Surrogate-model predictions

{"compound": "zinc telluride ZnTe", "space_group": "F-43m, cubic", "system": "N_i-O_i", "method": "surrogate DFT-HSE06", "remark": "shallow levels aren't counted", "donor level (+/0) above E_v [eV]": 0.32}
{"compound": "2H-WSe2", "system": "V_W-F_i", "method": "ML-DFT-HSE06", "remark": "shallow levels aren't counted", "acceptor level (0/-) above E_v [eV]": 0.18}
{"compound": "alpha-quartz SiO2", "system": "F_O-K_Si", "method": "estimated DFT-HSE06", "remark": "shallow levels aren't counted", "transition level (2-/4-) above E_v [eV]": 7.59}
{"compound": "monoclinic ZrO2", "space_group": "P21/c", "system": "Fe on Zr's site next to interstitial F", "method": "ML-estimated DFT-HSE06", "remark": "shallow levels aren't counted", "double donor level (2+/+) above E_v [eV]": 0.14}